According to ML-r2SCAN, In3Ga12Sn (P4/mmm) has an estimated band gap of 0.00 eV. At the ML-r2SCAN level, NiCu2Au4 (I4/mmm) shows a plasma frequency of 5.49 eV. At the ML-HSE06 level, Ti on Mg's site in Li2MgGa4Te8 (P1) (remark: further charges may be stable) shows a transition level above valence band (+1/0) of 0.81 eV. According to ML-r2SCAN, CaCu₃Ga₄ (P4/mmm, no. 123) has a bulk modulus of 83 GPa.